Estimates from a network trained on simulations for possibly hypothetical materials:

YHf2Ga2 (I4/mmm) was studied in ML-r2SCAN, where its minimum plasma energy ħω_p equals 3.3 eV.
Hf5MoSc6 (C2/m) was studied in ML-r2SCAN, where its σ_abs/V for a small spherical nanoparticle in water at λ = 700–1350 nm equals 5.3 μm²/μm³.
Within ML-r2SCAN, the (001) facet of Cu21S8 (I4/m) is found to have a direction-averaged surface stress (tensile positive) of 0.4 N/m.
Within ML-r2SCAN, GeCOF6 (P1) is found to have a predicted band-gap deformation potential dE_g/d ln V of -0.3 eV.
SrZnGe (P63/mmc) was studied in ML-r2SCAN, where its mean phonon frequency equals 127 cm^-1.
Within ML-r2SCAN, BaYF5 (P4/mmm) is found to have a VB1–VB2 splitting of 0.02 eV.
Within ML-r2SCAN, NbMn6Ir2 (C2/m) is found to have an imaginary part of the dielectric constant due to interband transitions at 2 eV of 29.
Within ML-r2SCAN, MnIrO3 (P21/c) (at 300 K) is found to have a LTC along the c-axis of 8 W/(m·K).
Within ML-r²SCAN+rVV10 shifted to the HSE06 gap, ordered Cs2.5Li0.5As (P6_3/mmc) is found to have a RI (long-wavelength limit) of 2.5.
NaNH2SO3 (P1) was studied in ML-r2SCAN, where its elastic anisotropy (universal index) equals 0.8.
Within ML-r2SCAN, YZr9Al2 (P4/mmm) is found to have an elastic stiffness C13 of 68 GPa.
Within ML-r2SCAN, Nb3Mn2Ga3 (Immm) is found to have an elastic stiffness C44 of 92 GPa.
Within ML-r2SCAN, AgGaSiS4 (I-4) is found to have a phonon contribution to the Helmholtz free energy (T = 1000 K) of -337 meV/atom.
KNbAl2O6 (Pmn21) was studied in ML-r2SCAN, where its effective hole mass along the crystallographic c axis equals 4 m_0.
Ta2Mo3In (P4/mmm) was studied in ML-r2SCAN, where its unscreened Drude plasma energy equals 3.9 eV.
Within ML-r2SCAN, Na2Os3O9 (P-3m1) is found to have a saturation magnetisation μ_0M_s of 0.00 T.
Within ML-r2SCAN, La2OTeF2 (P63/m) is found to have a ρ_calc of 6.2 g/cm^3.
Within ML-HSE06, Fe5Bi2As3O15 (Pcca) is found to have an electronic polarizability volume of 42 Å³ per formula unit.
Within ML-HSE06+D3, Zn3Te2S (Cc) is found to have a predicted band gap with SOC of 2.1 eV.
La3Zn4Mg7 (C2/m) was studied in ML-r2SCAN, where its minimum plasma energy ħω_p equals 2.4 eV.
Within ML-r²SCAN+rVV10, FeF2(001) on SiC(110) (F-43m) is found to have a shortest film–substrate distance of 1.7 Å.
Within ML-r2SCAN, FeAg4Pd (C2/m) is found to have a spin polarisation at the Fermi level of -28 %.
Zn6TcSn4Sb2Mo2 (P-6m2) was studied in ML-r²SCAN+rVV10, where its ρ_calc equals 8.0 g/cm^3.
Mg3SbTe (Cmce) was studied in ML-r²SCAN+rVV10, where its predicted band gap with SOC equals 0.1 eV.